sodium strontium tantalum phosphide (Na$_5$SrTaP$_4$) (space group Cc), (20-1) face
functional: ML-r2SCAN+rVV10
surface energy σ: 0.55 J m-2

SrTl(100) [Pm-3m]/BaSb$_2$O$_6$(10-11) [P-31m]
functional: ML-r2SCAN+rVV10 with HSE06 band edges
remark: this method failed a lab check
Schottky barrier to the conduction band: 0.14 eV

C$_{13}$H$_9$TmN$_5$O$_5$ (space group C2/c)
functional: ML-r2SCAN+rVV10
formation energy per atom: -0.47 eV/atom

glassy Ca$_{64}$Zr$_{36}$
functional: ML-r2SCAN meta-GGA
remark: a learned potential made the glass
mass density ρ$_m$: 2.64 g cm⁻³

C$_5$H$_7$N$_3$OS (space group P-1)
functional: ML-r2SCAN meta-GGA
ε$_∞$ (r2SCAN): 3.04

amorphous Si73B27 oxynitride with 23% N
functional: ML-r2SCAN with HSE06's shift
remark: a learned potential made the glass; this method failed a lab check
predicted Tauc band gap: 5.69 eV

CuAgB$_2$Se$_4$ (space group I-4)
functional: ML-r2SCAN meta-GGA
remark: without LO-TO splitting
highest optical phonon frequency at Γ: 569 1/cm

AgGaS$_2$(101) [I-42d]/Si$_3$Ge(110) [P-4m2] [diamond structure (100)] heterojunction
functional: ML-r2SCAN+rVV10 with HSE06 band edges
valence band offset (film relative to the substrate): -1.04 eV

TaNbMo2Ti2P2 (space group P3m1)
functional: ML-r2SCAN meta-GGA
ρ(300 K): 44.9 μΩ cm

RhPt2YSb2 (space group P63/mmc), (10-10) surface
functional: an ML model of the study of adsorption in HSE06 (starting from r2SCAN's structures)
E$_{ads}$ of OH (HSE06): -0.70 eV

(10-14) intermetallic Mg$_2$PtCu$_3$ surface (space group R-3m)
functional: ML-r2SCAN meta-GGA
surface energy σ: 1.51 J m-2

Sr6ZnHf(BO3)6 (space group R-3)
functional: ML-r2SCAN meta-GGA
remark: without LO-TO splitting
highest optical phonon frequency at Γ: 1335 1/cm

Pb3Os on amorphous ZrO2 with 2 O/nm² between them
functional: ML-r2SCAN meta-GGA
remark: a learned potential made the glass; this method failed a lab check
eWF: 4.35 eV

titanium molybdenum carbide (Ti$_4$MoC$_4$) (space group I4/m)
functional: ML-r2SCAN meta-GGA
formation energy per atom: -0.80 eV/atom

intermetallic V$_2$RuPd$_6$ (space group C2/m)
functional: ML-r2SCAN meta-GGA
Drude plasma energy ħΩ_p: 2.99 eV

Ga$_{0.32}$Sn$_{0.32}$Zn$_{0.21}$Al$_{0.15}$O$_{1.555}$ glass
functional: ML-r2SCAN+rVV10
remark: a learned potential made the glass
energy of formation ΔE$_f$: -2.01 eV/atom

lithium strontium nitride (LiSrN) (space group Pnma), (100) face
functional: ML-r2SCAN meta-GGA
ionization energy: 1.93 eV

titanium fluoride (Ti$_3$F$_5$) (space group C2/m), (100) face
functional: ML-RPBE
E$_{ads}$(H) from RPBE: 0.00 eV

intermetallic WRh$_3$Ir$_2$ (space group Pmmn)
functional: ML-r2SCAN+rVV10
modulus of rigidity: 177 GPa

a-Al$_2$O$_3$ covered by MnTa
functional: ML-r2SCAN meta-GGA
remark: a learned potential made the glass
unrelaxed work of separation: 2.81 J m-2

HfZrO$_4$(001) [P-1] [baddeleyite (001)]/OsSi(100) [P2$_1$3] heterojunction
functional: ML-r2SCAN+rVV10 with HSE06 band edges
valence band offset (film relative to the substrate): -3.76 eV

CuScO$_2$(11-20) [P6$_3$/mmc]/La$_4$Ti$_3$O$_{12}$(10-14) [R-3] heterojunction
functional: ML-r2SCAN+rVV10 with HSE06 band edges
valence band offset (film relative to the substrate): 1.73 eV

intermetallic TiVAl$_4$ (space group I4$_1$md)
functional: ML-DFT (PBEsol)
incompressibility: 125 GPa

LiAlSe2 (space group Pna21, orthorhombic)
functional: ML-HSE06+D3
formation energy per atom: -1.23 eV/atom

Sn$_{0.64}$La$_{0.36}$O$_{1.82}$ glass
functional: ML-r2SCAN+rVV10
remark: a learned potential made the glass
energy of formation ΔE$_f$: -2.44 eV/atom

InGaN (25% In)/In$_{0.1875}$Al$_{0.375}$Ga$_{0.4375}$N, coherently strained to (10−10)-oriented AlN
functional: ML-HSE06 with spin–orbit coupling
remark: this method failed a lab check
valence band offset (first layer relative to the second layer): 0.35 eV

a-Y$_{0.9}$Zn$_{0.1}$S$_{1.45}$ on top of GaN
functional: ML-r2SCAN with hybrid band edges
remark: a learned potential made the glass; this method failed a lab check
conduction band offset (insulator relative to the semiconductor): 0.96 eV

TiSnO4 (space group Cm)
functional: ML-r2SCAN meta-GGA
high-frequency dielectric constant ε$_∞$: 5.12

barium hafnium tin oxide (Ba$_2$Hf$_4$Sn$_3$O$_{13}$) (space group Ama2)
functional: ML-r2SCAN meta-GGA
total (electronic + ionic) dielectric constant: 25.6

Sb$_2$W$_{10}$N$_{13}$ (space group Pmm2), neutral N vacancy, at the N-rich extreme
functional: ML-r2SCAN meta-GGA
ΔE$_f$: 1.16 eV

Fe$_8$Ge$_{11}$Te$_{81}$ glass
functional: ML-r2SCAN+D3
remark: a learned potential made the glass
predicted electronic band gap ignoring tail states: 0.93 eV

intermetallic GdCo$_4$Ga (space group Cmmm)
functional: ML-r2SCAN meta-GGA
Drude plasma energy ħΩ_p: 3.78 eV